Output of a DFT surrogate for real and hypothetical materials (not first-principles results)

crystal  method  interface energy [J/m²]
RhSn2 on Ge(111)  ML-r2SCAN  0.64
Ge (001) contacted by LaZn  ML-r2SCAN  -1.43
InGaAs$_{2}$ (110) contacted by ZrW$_{2}$  ML-r2SCAN  0.29
β-Ga$_{2}$O$_{3}$ (-201) contacted by Yb  ML-r2SCAN  -6.57
BAs (001) contacted by VSi$_{2}$  ML-r2SCAN  1.73
SiGe (110) contacted by YSe  ML-r2SCAN  0.40
Si (110) contacted by Hf$_{2}$Ni, with Y segregation  ML-r2SCAN  -0.41
YZn on 6H-SiC(000-1)  ML-r2SCAN  1.42
Ga$_{2}$AsP (110) contacted by TaSn$_{2}$  ML-r2SCAN  0.92
LaSe on F-terminated diamond(110)  ML-r2SCAN  -4.56
O-terminated diamond (111) contacted by ZrOs$_{2}$  ML-r2SCAN  -3.88
c-BN (110) contacted by HfRh$_{3}$  ML-r2SCAN  3.55
YB12 on diamond(110)  ML-r2SCAN  3.53
NbB on InP(001)  ML-r2SCAN  1.07
ZrPd3 on CdZnTe2(001)  ML-r2SCAN  0.97
InAs (110) contacted by Ru  ML-r2SCAN  1.24
ZnTe (001) contacted by IrSn  ML-r2SCAN  0.89
YSb on AlGaAs2(110)  ML-r2SCAN  0.40
c-BN (110) contacted by YGa  ML-r2SCAN  2.63
AlGaSb$_{2}$ (110) contacted by Ti$_{2}$AlN  ML-r2SCAN  0.35
ZrRu2 on ZnS(110)  ML-r2SCAN  0.27
6H-SiC (000-1) contacted by RhPb$_{2}$  ML-r2SCAN  1.06
VZn3 on N-terminated diamond(001)  ML-r2SCAN  2.84
AlN (0001) contacted by TiAl  ML-r2SCAN  1.73